ML-r²SCAN+rVV10 with HSE06 band edges predicts that 1L WSe2 contacted by TiSe2 (remark: this method failed a lab check) has an electron barrier height of 1.80 eV.

ML-r²SCAN+rVV10 with HSE06 band edges gives 1L h-BN contacted by ZrC(100) (remark: this method failed a lab check) an electron barrier height of 2.40 eV.

ML-r²SCAN+rVV10 with HSE06 band edges gives 1L SnS2 contacted by Al(111) (remark: this method failed a lab check) an electron barrier height of 0.88 eV.

ML-r²SCAN+rVV10 with HSE06 band edges gives 1L PtS2 contacted by WSi2(110) (remark: this method failed a lab check) an electron barrier height of 1.09 eV.

ML-r²SCAN+rVV10 with HSE06 band edges predicts that monolayer phosphorene on graphite (remark: this method failed a lab check) has an electron barrier height of 0.74 eV.

ML-r²SCAN+rVV10 with HSE06 band edges gives monolayer WSi2N4 on As(0001) (remark: this method failed a lab check) an electron barrier height of 1.50 eV.

ML-r²SCAN+rVV10 with HSE06 band edges gives monolayer MoSe2 on ZrSiTe (remark: this method failed a lab check) an electron barrier height of 1.16 eV.

ML-r²SCAN+rVV10 with HSE06 band edges predicts that 1L Bi2Se3 contacted by TiC(100) (remark: this method failed a lab check) has an electron barrier height of -0.68 eV.

ML-r²SCAN+rVV10 with HSE06 band edges predicts that 1L PtS2 contacted by Au(111) (remark: this method failed a lab check) has an electron barrier height of 0.85 eV.

ML-r²SCAN+rVV10 with HSE06 band edges predicts that 1L GaTe contacted by Y(10-10) (remark: this method failed a lab check) has an electron barrier height of 1.23 eV.

ML-r²SCAN+rVV10 with HSE06 band edges predicts that monolayer SnS2 on PdTe2 (remark: this method failed a lab check) has an electron barrier height of 0.26 eV.

ML-r²SCAN+rVV10 with HSE06 band edges gives 1L BiOBr contacted by Ru(10-10) (remark: this method failed a lab check) an electron barrier height of -0.45 eV.

ML-r²SCAN+rVV10 with HSE06 band edges gives 1L WSi2N4 contacted by CoSi2(111) (remark: this method failed a lab check) an electron barrier height of 1.93 eV.

ML-r²SCAN+rVV10 with HSE06 band edges predicts that 1L HfSe2 contacted by NbSe2 (remark: this method failed a lab check) has an electron barrier height of 0.88 eV.

ML-r²SCAN+rVV10 with HSE06 band edges predicts that monolayer InSe on As(0001) (remark: this method failed a lab check) has an electron barrier height of 0.51 eV.

ML-r²SCAN+rVV10 with HSE06 band edges gives 1L SnO contacted by Co(10-10) (remark: this method failed a lab check) an electron barrier height of 1.78 eV.

ML-r²SCAN+rVV10 with HSE06 band edges gives monolayer InSe on PdBi2 (remark: this method failed a lab check) an electron barrier height of 0.08 eV.

ML-r²SCAN+rVV10 with HSE06 band edges predicts that monolayer WS2 on VS2 (remark: this method failed a lab check) has an electron barrier height of 1.66 eV.

ML-r²SCAN+rVV10 with HSE06 band edges gives 1L MoSSe (S side down) contacted by Pb(100) (remark: this method failed a lab check) an electron barrier height of 0.27 eV.

ML-r²SCAN+rVV10 with HSE06 band edges gives 1L SnSe2 contacted by Mo(100) (remark: this method failed a lab check) an electron barrier height of 0.29 eV.

ML-r²SCAN+rVV10 with HSE06 band edges gives 1L WSSe (Se side down) contacted by Ti2CCl2 (remark: this method failed a lab check) an electron barrier height of 1.45 eV.

ML-r²SCAN+rVV10 with HSE06 band edges gives 1L HfSe2 contacted by TiS2 (remark: this method failed a lab check) an electron barrier height of 1.03 eV.

ML-r²SCAN+rVV10 with HSE06 band edges gives 1L PbI2 contacted by Fe(110) (remark: this method failed a lab check) an electron barrier height of 0.66 eV.

ML-r²SCAN+rVV10 with HSE06 band edges gives monolayer SnS2 on Pb(111) (remark: this method failed a lab check) an electron barrier height of 0.16 eV.

ML-r²SCAN+rVV10 with HSE06 band edges predicts that 1L GaSe contacted by As(01-12) (remark: this method failed a lab check) has an electron barrier height of 1.06 eV.

ML-r²SCAN+rVV10 with HSE06 band edges predicts that 1L MoSSe (S side down) contacted by Au(111) (remark: this method failed a lab check) has an electron barrier height of 0.44 eV.

ML-r²SCAN+rVV10 with HSE06 band edges predicts that 1L BiOBr contacted by Sn(101) (remark: this method failed a lab check) has an electron barrier height of -0.35 eV.

ML-r²SCAN+rVV10 with HSE06 band edges predicts that 1L SnS contacted by ZrSiTe (remark: this method failed a lab check) has an electron barrier height of 1.72 eV.

ML-r²SCAN+rVV10 with HSE06 band edges gives 1L MoTe2 contacted by Pt(111) (remark: this method failed a lab check) an electron barrier height of 0.85 eV.

ML-r²SCAN+rVV10 with HSE06 band edges predicts that 1L WS2 contacted by graphite (remark: this method failed a lab check) has an electron barrier height of 0.71 eV.

ML-r²SCAN+rVV10 with HSE06 band edges predicts that 1L Sb2Te3 contacted by NiAl(110) (remark: this method failed a lab check) has an electron barrier height of -0.26 eV.

ML-r²SCAN+rVV10 with HSE06 band edges predicts that 1L WSSe (Se side down) contacted by Ir(110) (remark: this method failed a lab check) has an electron barrier height of 1.05 eV.